Estimates for ideal, clean interfaces

surrogate r²SCAN+rVV10 run on B27-TiB(001)/tetragonal Sr4P2O(001) interface (remark: this method failed a lab check: work of separation) finished: ideal work of separation (W_sep) = 1.67 J/m^2
surrogate r²SCAN+rVV10 run on P42/mnm TaO2(110) on C2/m TaTe2(20-1) finished: ideal work of separation (W_sep) = 0.57 J/m^2
surrogate r²SCAN+rVV10 run on L21 Co2FeAl(111)/rhombohedral KDyS2(0001) interface (remark: this method failed a lab check: work of separation) finished: ideal work of separation (W_sep) = 0.72 J/m^2
surrogate r²SCAN+rVV10 run on R-3m MoB2(10-11) on Fm-3m ScS(100) finished: ideal work of separation (W_sep) = 2.09 J/m^2
surrogate r²SCAN+rVV10 run on cubic LaRh2(100)/tetragonal ZrO2(100) interface (remark: this method failed a lab check: work of separation) finished: ideal work of separation (W_sep) = 1.91 J/m^2
surrogate r²SCAN+rVV10 run on Fm-3m Ag(100) on I-42d CuAlSe2(103) (remark: this method failed a lab check: work of separation) finished: ideal work of separation (W_sep) = 1.04 J/m^2
surrogate r²SCAN+rVV10 run on P63/mmc Os(10-10) on Fm-3m NaCl(100) (remark: this method failed a lab check: work of separation) finished: ideal work of separation (W_sep) = 0.46 J/m^2
surrogate r²SCAN+rVV10 run on Cr(110) on Si-ended Ti3SiC2(0001) (312 MAX structure) (remark: this method has passed no lab check, and failed one on pairs that react) finished: separation work = 4.47 J/m^2